Machine-learning estimates, not calculations

film of P6/mmm SrPd5(0001) on P63mc BeO(0001)A
functional: surrogate r2SCAN+rVV10
remark: this method failed a lab check: work of separation
work of separation (WoS): 1.5 J/m2

Pm-3n Nb3Sn(110) on Pbca PdS2(001)
functional: surrogate r2SCAN+rVV10
remark: this method failed a lab check: work of separation
work of separation (WoS): 3.8 J/m2